Approximate values: calculated results with some random noise added.

What does approximate HSE06 give for the barrier to migration along the (0 0 1) plane of interstitial Mg (Mg$_{\mathrm{i}}$) diffusion in ZnO (q = +2)? 0.63 eV.
System: Se migration by the vacancy mechanism in BAs (F-43m, zinc-blende, on As's site, paired with a vacancy of As, charge 0) (remark: In r2SCAN the search met a form with two or more host atoms on other elements' sites, 4.9 eV under the path's top; The r2SCAN search in 64 sites also met a path whose top is at only about 6.1 eV; The program warned of unstable_filling at the lowest form or on the highest hop, so an electronic state may not be the lowest; At the highest saddle the closed shell isn't the lowest electronic state); functional: approximate HSE06; migration barrier in all three dimensions: about 6.62 eV.
In the approximate HSE06 description of vacancy-assisted diffusion of substitutional In on Zr sites in monoclinic ZrO$_{2}$ (P2$_{1}$/c, q = -5) (remark: The guest and the vacancy have formal charges of one sign, so they may repel, and be kept together only by the definition), the migration barrier height along [0 0 1] is 2.3 eV.
If you need the migration barrier in all three dimensions for interstitial Fe (Fe$_{\mathrm{i}}$) diffusion in bixbyite In$_{2}$O$_{3}$ (Ia-3, q = +3, unpaired electrons: 5), approximate HSE06 gives about 1.51 eV.
Entry for Fe migration by the vacancy mechanism in YOF (R-3m, rhombohedral, on Y's site, paired with a vacancy of Y, charge -3, unpaired electrons: 5): approximate HSE06 barrier to migration along the (0 0 1) plane = 3.2 eV.
The value we adopt for the approximate HSE06 migration barrier height along [1 0 1] of interstitial Sn (Sn$_{\mathrm{i}}$) diffusion in monoclinic ZrO$_{2}$ (P2$_{1}$/c, q = +4) is about 1.84 eV.
Turning to interstitial Mg (Mg$_{\mathrm{i}}$) diffusion in 4H-SiC (P6$_{3}$mc, q = +2), the approximate HSE06 barrier to migration along the (0 0 1) plane amounts to about 2.27 eV.
For the migration barrier in all three dimensions for S migration by the vacancy mechanism in Si3N4 (P63/m, β-phase, on N's site, paired with a vacancy of N, charge +2), the approximate r²SCAN value is about 5.02 eV.
